Surrogate-model predictions.

Calculations on Hf2TaC3 in #12 with ML-r²SCAN yield a plasma frequency of 5.6 eV.
With ML-r²SCAN, we obtain for Ca2Mg2GaSbO10 in #2 a hole mass of 6 m_e.
With ML-PBEsol, we obtain for the (031) surface of TbSc2Ga in Pnma a surface energy of 1.3 J/m2.
Calculations on the (041) surface of Cu16Si7NiSnPd7 in Cmcm with ML-RPBE yield an adsorption energy of N by RPBE of 0.7 eV.
With ML-r²SCAN, we obtain for Nb6Mo5Rh in #71 a plasma frequency of 5.2 eV.
With ML-PBEsol, we obtain for the (010) surface of LaAg4Ga2 in Cmmm a work function of 3.9 eV.
With ML-r2SCAN+rVV10, we obtain for a-Si0.39Al0.28B0.21La0.12O1.7 (remark: a learned potential made the glass) a Young's modulus of 68 GPa.
With ML-DD-RSH-CAM with spin-orbit coupling, we obtain for TlGaPt4Se6 in #65 an estimated band gap of 1.0 eV.
Calculations on a VAu2/c-BN(110) Schottky contact with ML-r2SCAN with HSE06 band edges (remark: this method failed a lab check) yield an electron barrier of 2.9 eV.
With ML-r²SCAN, we obtain for BaCdSe2 in #29 an electronic permittivity by r2SCAN of 5.9.
Calculations on the (310) face of Ca2Ni3O8 in #12 with ML-RPBE yield an adsorption energy of N by RPBE of 1.0 eV.
Calculations on Cmcm NiB(010) on Fm-3m Li2Te(110) with ML-r2SCAN+rVV10 with HSE06 band edges (remark: this method failed a lab check) yield an electron barrier of 1.5 eV.
Calculations on BaMg5O6 in #12 (evaluated at temperature T = 300 K) with ML-r²SCAN yield an isotopically pure lattice thermal conductivity of 2.6 W/(m K).
Calculations on AgNi3 in #72 with ML-r²SCAN yield a mean linear thermal expansion at 300 K of 14 ppm/K.
Calculations on K7Ga3Cu3NiF24 in #115 with ML-r2SCAN+U yield a hole mass of 6 m_e.
Calculations on the (103) face of FeNiB2 in #51 with ML-RPBE yield an adsorption energy of OH by RPBE of -0.4 eV.